Rough figures, taken from calculations and perturbed at random.

Applied to Ni3Co on amorphous SiO2 (remark: a learned potential made the glass), approximate r²SCAN gives the unrelaxed W_sep as about 0.93 J/m².
In the case of Ta3N5 (001)/P (010), the conduction band discontinuity ΔE_c (positive if higher in Ta3N5) from approximate r²SCAN+rVV10 with HSE06 band edges is about 0.87 eV.
As for Hf_Si-C_Si in β-Si3N4, the charge-state transition level (1+/0) referenced to the VBM with approximate HSE06 comes out at 0.5 eV.
Estimated highest transition state energy for dopant hopping for V_As-mediated P_As diffusion in zinc blende BAs (F-43m, 1- charge state, unpaired electrons: 2) (remark: In r2SCAN the search met a form with two or more host atoms on other elements' sites, 4.1 eV under the path's top) (approximate HSE06): about 6.72 eV.
Approximate HSE06 predicts the pairing energy (neutral pair from neutral constituents, positive means attraction) for Al_Hf-Al_Hf in polar orthorhombic HfO2 (Pca21) (remark: the host may rearrange around Al_Hf–Al_Hf(0)) to be about 1.16 eV.
System: La_Hf-C_O in HfZrO4 (Pc, ordered mixed crystal); functional: approximate HSE06; metastable charge-state transition level (1-/2-) under the CBM: about 1.79 eV.
In approximate r²SCAN, the segregation energy from bulk Ge associated with Ge on (001)-oriented Si0.25Ge0.75 with N occupying Ge or Si lattice sites at the interface (0.79 x 10^14 cm^-2) (remark: another sort of site lies lower; the alloy is an ordered stand-in) is -0.13 eV.
If you need the segregation energy E_seg from the GaAs interior for Ge replacing Al or Ga at the interface of AlAs grown on GaAs(001) (1.56 x 10^14 cm^-2), approximate r²SCAN gives about -0.05 eV.
The approximate r²SCAN migration barrier ΔE_m in all three dimensions (upper limit) for N_i migration in rhombohedral LiTaO3 (R3c, 3+ charge state) is 1.61 eV.
The value we adopt for the approximate HSE06 metastable charge-state transition level (2-/3-) referenced to the VBM of Cl on O's site next to a vacancy of Zr in monoclinic ZrO2 (P21/c) (remark: Cl_O–v_Zr can rearrange into a lower defect) is about 1.4 eV.
The energy barrier for three-dimensional migration for H_i migration in zinc blende InP (F-43m, 1+ charge state), according to approximate r²SCAN, is about 0.66 eV.
What does approximate r²SCAN+rVV10 give for the ideal work of separation of Sb2Te (0001) covered by Cr5B3 (112)? 2.96 J/m².
The approximate HSE06 pairing energy (neutral pair from neutral constituents, positive means attraction) for As on Si's site next to Zn on Si's site in diamond cubic Si (Fd-3m) is 1.6 eV.
Next is N_O-C_O in m-HfO2 (remark: a level of C_O–N_O may be missing), where approximate r²SCAN puts the metastable charge-state transition level (1-/2-) referenced to the VBM at about 3.2 eV.
If approximate HSE06 is used for Al_Y-Al_Y in cubic Y2O3, the resulting charge-state transition level (1+/0) under the CBM is 4.7 eV.
We consider Cu_i-Ba_Hf in baddeleyite-type HfO2, for which the approximate HSE06 metastable charge-state transition level (1-/2-) under the CBM is about 0.96 eV.
The approximate PBE0 functional places the charge-state transition level (3+/2+) referenced to the VBM for N_O-Cu_Zn in B4 ZnO at about 0.82 eV.
